Rough figures, taken from calculations and perturbed at random.

According to approximate r2SCAN, the segregation energy (from the interior of GaN) for Zn in place of Ga or In at the interface of In0.25Ga0.75N on GaN(0001) (2.85×10¹⁴ per cm²) equals about -0.1 eV.
Note on C on Al's site next to C on Al's site in alpha-Al2O3 (R-3c): binding energy (positive if they attract) (C_Al(+1) + C_Al(+1) → C_Al–C_Al(+2)) with approximate r2SCAN is 1.7 eV.
When the Mg-Mg pair (Mg_Si–Mg_Si) in quartz (SiO2) (P3221, #154) (remark: Mg_Si–Mg_Si(-3) may not be converged; Mg_Si–Mg_Si can rearrange into a lower defect) is treated with approximate PBE0, the binding energy (positive if they attract) (Mg_Si(-2) + Mg_Si(-1) → Mg_Si–Mg_Si(-3)) is about -0.7 eV.
The approximate HSE06 functional places the migration barrier (in all three dimensions) for vacancy-assisted diffusion of substitutional Mg on Ga sites in zinc-blende GaP (4- charge state) (remark: The guest and the vacancy have formal charges of one sign, so they may repel, and be kept together only by the definition; In r2SCAN a form with the empty site further from the guest, or the host further rearranged, lies up to 0.3 eV below the lowest compact form; The r2SCAN search in 216 sites also met a path whose top is at only about 1.8 eV) at about 2.0 eV.
For the migration barrier (along [0 0 1]) of vanadium migration by the interstitial mechanism in Si3N4 (P63/m, β-phase, charge +2, unpaired electrons: 3), approximate r2SCAN yields 0.76 eV.
The migration barrier (in all three dimensions) obtained with approximate r2SCAN for interstitial Sb (Sb_i) diffusion in zinc-blende InP (1+ charge state) is about 1.55 eV.
Approximate r2SCAN migration barrier (in all three dimensions) for interstitial F (F_i) diffusion in fcc Cu: 0.0 eV.
In approximate r2SCAN, the energy relative to the main interface site (in place of As, in the seventh atomic layer of In0.5Ga0.5As) associated with interfacial As-site P in the In0.5Al0.5As/In0.5Ga0.5As(001) heterostructure (sheet concentration of 1.44×10¹⁴ atoms/cm²) is 0.08 eV.
For the electron barrier from the lower sheet into the upper for HfSSe on WS2, the approximate r²SCAN+rVV10 with HSE06 band edges value is -0.68 eV.
Here the hole barrier from the first layer into the second for the In0.4375Al0.5625As/In0.5625Ga0.4375As0.9375Sb0.0625 heterojunction, strained to InP (001) is given by approximate HSE06 + spin-orbit coupling as about -0.5 eV.
